Estimates for ideal, clean interfaces

ML-predicted r2SCAN+rVV10 predicts that δ-NbN (100)/tetragonal Co2B (101) has a work of separation of 3.2 J/m².

ML-predicted r2SCAN+rVV10 gives R-3m RbErO2(0001) on P63/mmc AgCoO2(0001) a work of separation of 0.7 J/m².

ML-predicted r2SCAN+rVV10 predicts that Pm-3m Pd3Sn(111) on P6/mmm ThNi2(0001) has a work of separation of 3.3 J/m².

ML-predicted r2SCAN+rVV10 gives tetragonal MoO2 (101)/CrB-type NiB (010) a work of separation of 1.8 J/m².

ML-predicted r2SCAN+rVV10 gives Cmcm VB(010) on Fm-3m PbTe(100) (remark: this method failed a lab check: work of separation) a work of separation of 2.5 J/m².

ML-predicted r2SCAN+rVV10 gives P63/mmc Ti(10-10) on R-3m Sr2NI(10-14) (remark: this method failed a lab check: work of separation) a work of separation of 1.8 J/m².

ML-predicted r2SCAN+rVV10 gives P-62m Pd2Ge(11-21) on F-43m TbNiSb(110) (remark: this method failed a lab check: work of separation) a work of separation of 2.1 J/m².

ML-predicted r2SCAN+rVV10 predicts that rhombohedral MgCN2 (01-12)/trigonal La2O3 (0001) has a work of separation of 1 J/m².

ML-predicted r2SCAN+rVV10 gives B2 VTc (110)/cubic FeSi (110) (remark: this method failed a lab check: work of separation) a work of separation of 5 J/m².

ML-predicted r2SCAN+rVV10 predicts that rock-salt NaH (100)/orthorhombic InPO4 (001) has a work of separation of 1.7 J/m².

ML-predicted r2SCAN+rVV10 predicts that I4/mmm TiGa3(001) on I-42d MgGeP2(101) (remark: this method failed a lab check: work of separation) has a work of separation of 1.6 J/m².

ML-predicted r2SCAN+rVV10 gives Sn (100)/MgCO3 (10−14) (remark: this method failed a lab check: a work of adhesion's change between two substrates) a work of separation of 0.3 J/m².

ML-predicted r2SCAN+rVV10 gives antiperovskite Ti3AlN (110)/tetragonal Cu2CdGeSe4 (103) (remark: this method failed a lab check: work of separation) a work of separation of 3.4 J/m².

ML-predicted r2SCAN+rVV10 predicts that PbFCl-type CaHBr (001)/cubic BaF2 (111) has a work of separation of 0.2 J/m².

ML-predicted r2SCAN+rVV10 predicts that Fm-3m Rh(100) on F-43m ZnS(100) (remark: this method failed a lab check: work of separation) has a work of separation of 2.8 J/m².

ML-predicted r2SCAN+rVV10 predicts that hexagonal WC (10-10)/tetragonal Y2BiO2 (103) has a work of separation of 1.5 J/m².

ML-predicted r2SCAN+rVV10 gives loellingite FeAs2 (010)/chalcopyrite CuInTe2 (110) a work of separation of 0.6 J/m².

ML-predicted r2SCAN+rVV10 gives cubic ScSb (100)/orthorhombic Pb2OClF (010) (remark: this method failed a lab check: work of separation) a work of separation of 0.6 J/m².

ML-predicted r2SCAN+rVV10 predicts that tetragonal Pd4S (001)/CsCl-type TbZn (110) has a work of separation of 3.8 J/m².

ML-predicted r2SCAN+rVV10 gives pyrochlore Lu2Sn2O7 (110)/antiperovskite Sr3BiN (110) a work of separation of 1.6 J/m².

ML-predicted r2SCAN+rVV10 gives fcc Al (100)/half-Heusler ZrCoBi (110) (remark: this method failed a lab check: work of separation) a work of separation of 2.2 J/m².

ML-predicted r2SCAN+rVV10 predicts that monoclinic PbTi3O7 (100)/cubic BaZrO3 (110) has a work of separation of 0.7 J/m².

ML-predicted r2SCAN+rVV10 predicts that fcc Pb (111)/cubic InP (100) (remark: this method failed a lab check: work of separation) has a work of separation of 1.2 J/m².

ML-predicted r2SCAN+rVV10 predicts that hexagonal V2AlC (10-10)/cubic NaBr (110) (remark: this method failed a lab check: work of separation) has a work of separation of 0.4 J/m².

ML-predicted r2SCAN+rVV10 predicts that P63/mmc AuSn(10-11) on F-43m AlP(110) (remark: this method failed a lab check: work of separation) has a work of separation of 1.1 J/m².

ML-predicted r2SCAN+rVV10 gives monoclinic ZrTe3 (10-1)/chalcopyrite AgAlTe2 (101) (remark: this method failed a lab check: work of separation) a work of separation of 0.4 J/m².

ML-predicted r2SCAN+rVV10 gives hexagonal Co (10-10)/hexagonal Tc (0001) a work of separation of 4.7 J/m².

ML-predicted r2SCAN+rVV10 gives CsCl-type TbZn (100)/orthorhombic Cs2Se3 (010) (remark: this method failed a lab check: work of separation) a work of separation of 1.8 J/m².

ML-predicted r2SCAN+rVV10 predicts that L10 MnPt (101)/anti-ThCr2Si2-type Gd2BiO2 (001) has a work of separation of 2.8 J/m².

ML-predicted r2SCAN+rVV10 gives CsCl-type TmTl (100)/cubic ScSb (100) a work of separation of 1.7 J/m².

ML-predicted r2SCAN+rVV10 gives orthorhombic Cd2GeAs4 (100)/rhombohedral KNdS2 (0001) a work of separation of 0.4 J/m².

ML-predicted r2SCAN+rVV10 predicts that tetragonal TaMoN (001)/half-Heusler LiAlSi (100) (remark: this method failed a lab check: work of separation) has a work of separation of 1.7 J/m².